These calculated values have been blurred a little, so none is exact.

The approximate HSE06 prediction for the (+/2-) transition level below the conduction band of a vacancy of In next to interstitial H in bixbyite In2O3 (Ia-3) (remark: the host may rearrange around v_In–H_i(+1)) is 1.60 eV.
Here the (0/-) acceptor level below the conduction band for Zn on Al's site in wurtzite AlN (P63mc) is given by approximate HSE06 as 5.02 eV.
Evaluating the (2-/4-) transition level below the conduction band for a vacancy of Al next to interstitial H in rhombohedral LaAlO3 (R-3c) (remark: at or just beyond a band edge in HSE06) with approximate HSE06 gives about 0.33 eV.
For the (0/-) acceptor level below the conduction band of N on O's site in cubic Y2O3 (Ia-3), approximate HSE06 yields about 3.21 eV.
According to approximate HSE06, the (+/0) donor level below the conduction band for Ga on Hf's site next to interstitial H in HfZrO4 (Pc, an ordered alloy) equals 4.82 eV.
The approximate HSE06 (0/2-) transition level below the conduction band for the H_i-P_Si associate in β-Si3N4 is 1.90 eV.
The approximate HSE06 data give the (2-/3-) triple acceptor level below the conduction band for the V_O-Ca_Hf associate in m-HfO2 (remark: at or just beyond a band edge in HSE06) as about -0.36 eV.
The value we adopt for the approximate HSE06 (0/-) acceptor level below the conduction band of a vacancy of Hf next to interstitial H in HfZrO4 (Pc, an ordered alloy) (remark: the host may rearrange around v_Hf–H_i(0)) is about 4.1 eV.
The approximate HSE06 (2+/+) double donor level below the conduction band for the V_Si-Ge_Si associate in Si is about 0.73 eV.
For a vacancy of O next to interstitial H in wurtzite BeO (P63mc) (remark: the atom fills the vacancy), approximate HSE06 gives the (+/-) transition level below the conduction band as 2.48 eV.
Approximate HSE06 (+/0) donor level below the conduction band for the Ge_Al-C_Al associate in sapphire (Al2O3): 2.89 eV.
With the approximate HSE06 functional, the (2-/3-) triple acceptor level below the conduction band for the V_Ca-Na_Ca associate in cubic CaF2 (remark: Na_Ca–v_Ca(-3) may not be converged) works out to about 6.5 eV.
